Approximate values from a learned model for known or invented materials.

Calculations on Cu1 Rh2 Si1 (P4/mmm, #123) with ML-DFT (r2SCAN) yield a cohesive energy of 5.42 eV/atom. With ML-DFT (r2SCAN), we obtain for Ba4Zn11InPd8 (P21/c) an absorption of a small sphere in water (400 to 700 nm) of 25.2 μm²/μm³.